{"formula": "K2Cu3CeF12", "sg": "R-3m", "xc": "ML-r2SCAN+U", "largest sphere-integrated spin magnetisation [μ_B]": 0.80}
{"formula": "V3ZnNiPd4", "sg": "Pca21", "xc": "ML-r²SCAN", "largest sphere-integrated spin magnetisation [μ_B]": 1.51}